Surrogate-model predictions

compound & space group & system & theory & remark & result \\
\hline
wurtzite GaN & P63mc & Al on Ga's site next to interstitial O & ML-HSE06 hybrid DFT & shallow levels aren't counted & transition level (0/−2) above E$_v$ 2.63 eV \\
m-hafnium dioxide & - & C$_{O}$-Cr$_{i}$ & estimated HSE06 hybrid DFT & shallow levels aren't counted & acceptor level (0/−1) above E$_v$ 3.78 eV \\
monoclinic zirconium oxide & P2$_1$/c, no. 14 & C$_{O}$-Sn$_{Zr}$ & ML-HSE06 hybrid DFT & - & complex binding energy for Fermi level at the conduction band minimum (positive means attraction) -0.96 eV \\
cubic gallium(III) arsenide & - & Al$_{Ga}$-La$_{Ga}$ & surrogate HSE06 hybrid DFT & - & complex binding energy for Al$_{Ga}^{×}$ + La$_{Ga}^{×}$ ⇌ (Al$_{Ga}$-La$_{Ga}$)$^{×}$ (positive means attraction) 0.05 eV \\
zincblende SiGe & - & Si$_{Ge}$-C$_{i}$, chemically ordered alloy & ML-predicted HSE06 hybrid DFT & - & complex binding energy for Fermi level in the middle of the gap (positive means attraction) 1.04 eV \\
tetragonal germanium oxide & - & I$_{O}$-Sb$_{Ge}$ & ML-HSE06 hybrid DFT & - & complex binding energy for I$_{O}^{•}$ + Sb$_{Ge}^{•}$ + e⁻ ⇌ (I$_{O}$-Sb$_{Ge}$)$^{•}$ (positive means attraction) -0.6 eV \\
low quartz (silicon dioxide) & - & F$_{O}$-Fe$_{i}$ & surrogate HSE06 hybrid DFT & - & complex binding energy for F$_{O}^{×}$ + Fe$_{i}^{×}$ ⇌ (F$_{O}$-Fe$_{i}$)$^{×}$ (positive means attraction) 1.59 eV \\
beta-gallia & C2/m, no. 12 & Mg$_{Ga}$-Ni$_{Ga}$ & ML-HSE06 hybrid DFT & shallow levels aren't counted & donor level (+1/0) below E$_c$ 3.48 eV \\
zircon-type hafnium orthosilicate & - & Nb$_{Hf}$-Zr$_{Si}$ & ML-predicted HSE06 hybrid DFT & shallow levels aren't counted & double acceptor level (−1/−2) above E$_v$ 6.63 eV \\
corundum aluminium oxide & - & W hopping between interstitial positions, q=+1 & estimated r2SCAN meta-GGA & - & migration barrier 2.85 eV \\
cubic diamond (carbon) & - & Na at an interstitial site complexed with vanadium at an interstitial site & ML-estimated HSE06 hybrid DFT & - & complex binding energy for Na$_{i}^{•}$ + vanadium$_{i}^{••}$ ⇌ (Na$_{i}$-vanadium$_{i}$)$^{•••}$ (positive means attraction) -1.23 eV \\
C-type yttrium(III) oxide & - & Be$_{Y}$-Ti$_{Y}$ & ML-predicted HSE06 hybrid DFT & - & complex binding energy for Be$_{Y}$′ + Ti$_{Y}$′ ⇌ (Be$_{Y}$-Ti$_{Y}$)′′ (positive means attraction) 0.18 eV \\
4H-silicon carbide & - & Be$_{C}$-H$_{i}$ & surrogate HSE06 hybrid DFT & shallow levels aren't counted & acceptor level (0/−1) above E$_v$ 0.88 eV \\
wurtzite aluminum nitride & - & C$_{i}$-Li$_{i}$ & surrogate HSE06 hybrid DFT & shallow levels aren't counted & acceptor level (0/−1) above E$_v$ 3.18 eV \\
c-indium sesquioxide & - & Si$_{In}$-Mn$_{i}$ & surrogate HSE06 hybrid DFT & shallow levels aren't counted & transition level (+4/+3) above E$_v$ 1.06 eV \\
diamond cubic silicon & Fd$\bar{3}$m, no. 227 & Te$_{Si}$-Mn$_{i}$ & estimated HSE06 hybrid DFT & - & complex binding energy for Te$_{Si}^{•}$ + Mn$_{i}^{•}$ ⇌ (Te$_{Si}$-Mn$_{i}$)$^{••}$ (positive means attraction) 0.26 eV \\